# Approximate values from a learned model for materials that may not exist (not first-principles results)

B6P(10-11) (R-3m) with a HfTe2(0001) (P-3m1) overlayer / ML-r2SCAN+rVV10 / interface dipole barrier -0.29 eV